Rough figures, taken from calculations and perturbed at random.

The table lists the approximate HSE06 energy at the top of the highest solute-atom jump for vacancy-mediated As diffusion on the P sublattice in zinc blende InP (F$\bar{4}$3m, q = +1) as about 2.1 eV.
Estimated energy at the top of the highest solute-atom jump for vacancy-mediated Mn diffusion on the Au sublattice in fcc Au (Fm$\bar{3}$m) (approximate r2SCAN): 0.44 eV.
The approximate r2SCAN data give the energy at the top of the highest solute-atom jump for Ru migration by the vacancy mechanism in Ti (P63/mmc, hcp, on Ti's site, paired with a vacancy of Ti) as about 1.14 eV.
Our approximate r2SCAN estimate of the energy at the top of the highest solute-atom jump for vacancy-mediated Cu diffusion on the Ca sublattice in fluorite-type CaF$_{2}$ (Fm$\bar{3}$m, q = -2, unpaired electrons: 1) is 1.16 eV.
For vacancy-mediated B diffusion on the Ge sublattice in diamond-cubic Ge (Fd$\bar{3}$m, q = -1) (remark: At the lowest form or the saddle a carrier is only weakly bound, and spreads over much of the supercell), the energy at the top of the highest solute-atom jump expected from approximate r2SCAN is about 2.45 eV.
